Machine-learning estimates, not calculations

Q: What does ML-estimated r²SCAN+rVV10 give for cubic NbO(100)/tetragonal CuAu(101)?
A: The ideal work of separation is 3.1 J/m^2.

Task: estimate the ML-estimated r²SCAN+rVV10 result for antiperovskite Ti3InN(111)/cubic V3Ge(111).
Answer: ideal work of separation 3.8 J/m^2

Q: What does ML-estimated r²SCAN+rVV10 give for P-4m2 InGaP2(112) [zincblende (110)] on I-42d CuGaS2(101)?
A: The ideal work of separation is 0.9 J/m^2.

Q: What does ML-estimated r²SCAN+rVV10 give for Fm-3m Ag(110) on I4/mmm Dy2O2Te(101) (remark: this method failed a lab check: work of separation)?
A: The ideal work of separation is 0.9 J/m^2.

Q: What does ML-estimated r²SCAN+rVV10 give for hexagonal ZrB2(0001)/fcc Pd(110)?
A: The ideal work of separation is 5.4 J/m^2.

Q: What does ML-estimated r²SCAN+rVV10 give for body-centered tetragonal In(101)/hexagonal Tm(0001)?
A: The ideal work of separation is 2.4 J/m^2.

Q: What does ML-estimated r²SCAN+rVV10 give for λ-LaBO3(101)/orthorhombic BaBr2(100)?
A: The ideal work of separation is 0.8 J/m^2.

Q: What does ML-estimated r²SCAN+rVV10 give for P6/mmm YCu5(0001) on Pbcn FeAl3Si2(001)?
A: The ideal work of separation is 3.4 J/m^2.

Task: estimate the ML-estimated r²SCAN+rVV10 result for β′-NbRu(111)/orthorhombic GeSe(100) (remark: this method failed a lab check: work of separation).
Answer: ideal work of separation 2.8 J/m^2

Task: estimate the ML-estimated r²SCAN+rVV10 result for cubic LaSn3(100)/monoclinic Ag2SiS3(001) (remark: this method failed a lab check: work of separation).
Answer: ideal work of separation 1.2 J/m^2

Task: estimate the ML-estimated r²SCAN+rVV10 result for hexagonal TaSi2(0001)/fcc Co(100).
Answer: ideal work of separation 5.3 J/m^2

Task: estimate the ML-estimated r²SCAN+rVV10 result for hexagonal Mg(10-10)/cubic HfW2(110).
Answer: ideal work of separation 2.9 J/m^2

Q: What does ML-estimated r²SCAN+rVV10 give for orthorhombic LaRh(010)/cubic AcH2(110)?
A: The ideal work of separation is 1.4 J/m^2.

Task: estimate the ML-estimated r²SCAN+rVV10 result for trigonal CaCd2P2(0001)/cubic MnO(100).
Answer: ideal work of separation 0.8 J/m^2

Q: What does ML-estimated r²SCAN+rVV10 give for orthorhombic SrSn(010)/chalcopyrite CuBS2(103) (remark: this method failed a lab check: work of separation)?
A: The ideal work of separation is 1 J/m^2.

Q: What does ML-estimated r²SCAN+rVV10 give for orthorhombic TiGe2(010)/bcc K(111)?
A: The ideal work of separation is 1 J/m^2.